Neural-network predictions for known or invented materials (not first-principles results).

Compound	Space group	Theory	CBM effective mass [m_e]
Ca2Fe6Te12PbO36	P-1	ML-r²SCAN+U	22
Zn2SiTe4	Pnma	ML-r2SCAN meta-GGA	0.5
monoclinic C6F8Tl2O8	P21/c	ML-r²SCAN+rVV10	2.7
mullite-type Bi2Fe2Ga2O9	-	ML-r²SCAN+U	9
rhombohedral MgIn2TiO6	R3	ML-r2SCAN meta-GGA	0.5
Zn2InAsTe2	P3m1	ML-r²SCAN+rVV10	0.08
rhombohedral La3Mn2GeO8	R3	ML-r2SCAN meta-GGA	1.5
CsRb2ZnCl5	I4/mcm	ML-r²SCAN+rVV10	0.5
monoclinic KRbIn2Cl6	C2	ML-r²SCAN+rVV10	0.9
MgSe	F-43m	ML-r²SCAN+rVV10, without spin-orbit coupling, over all directions	0.22
monoclinic Nb2AlAs3H2O14	P21/c	ML-r2SCAN meta-GGA	5
trigonal BaGaGeH	P3m1	ML-r2SCAN meta-GGA	0.15
Y14H23C13N5O2	Cm	ML-r²SCAN+rVV10	1.7
MgNb2O4	Pbcm	ML-r2SCAN meta-GGA	1.3
monoclinic Ba6Mn5O13	C2	ML-r²SCAN, over all directions	7
Ac2GeI2	R-3m	ML-r²SCAN+rVV10	0.4